Estimates, from a fitted model

For each compound: ML-estimated lattice thermal conductivity [W/(m K)]; ML-estimated thermal conductivity [W/(m K)]; ML-estimated Debye θ [K]; ML-estimated melting temperature [kelvins]
Sr3AlSb2.76Ga0.24 = 1.09 1.04 225 1400
Ag3Na0.06Sn0.94P7 = 1.39 1.36 301 1000
PrSb1.386Co0.414As2 = 1.98 8.6 259 1400
Mg2BeAs2 = 4.53 4.56 383 1500
Cu2P2Ru = 3.30 14.0 334 1300
Cu0.01Bi1.9F0.1S3 = 0.82 0.75 190 1000
Cu2Ga0.06Ge0.94Se3 = 2.13 1.59 240 990
SnBi3SbSe7 = 0.67 0.61 179 930